Machine-learning estimates, not calculations

According to ML-HSE06, the Mn_Al-Zn_Al pair in wurtzite AlN has a binding energy for Mn_Al(+1) + Zn_Al(-1) → Mn_Al–Zn_Al(0) of 0.71 eV.
According to estimated HSE06, substitutional Li on the Al sublattice next to a Cr interstitial in zinc-blende AlAs (remark: shallow levels aren't counted) has a 0/-1 thermodynamic level below the CBM of 0.89 eV.
At the estimated HSE06 level, Nb substituting for Ga paired with an extra, interstitial Fe atom in cubic GaSb (remark: shallow levels aren't counted) shows a location of ε(+1/0) above the valence band edge of 0.31 eV.
According to ML-estimated HSE06, a complex of substitutional N on the O site and Na substituting for Ga at nearest-neighbour separation in β-Ga2O3 (C2/m) (remark: shallow levels aren't counted) has a transition level for +1/0 relative to the VBM of 2.16 eV.